Machine-learning estimates for known or invented materials

ML-r2SCAN predicts that YRh2 on diamond(110) has a specific interface energy γi of 4.23 J/m2. ML-r2SCAN gives Ti5Cr4SiC5 (R3m) a resistivity ρ at 300 K of 71 μΩ·cm. ML-r2SCAN predicts that ZrGd2N3 (P-3m1, #164) has a K0 of 192 GPa. ML-r2SCAN predicts that glassy manganese-cobalt-boron (40 at.% Mn, 25 at.% Co and 35 at.% B) (remark: a learned potential made the glass; the modulus is about 15% above a fully relaxed glass's) has a modulus of elasticity of 199 GPa. ML-PBEsol gives Pt12TiSb3 (P4/mmm, #123) an enthalpy of formation of -0.34 eV atom⁻¹. ML-r2SCAN gives CdMgSe2 (Pmn21, #31) a hole effective mass of 0.99 m₀. ML-r2SCAN predicts that Fe2Al7La2Ba3 (P-6m2, #187) has a Drude plasma frequency of 1.78 eV. ML-r2SCAN predicts that SnPd4La2Sb3 (P-4m2, #115) has a predicted band gap of 0.00 eV.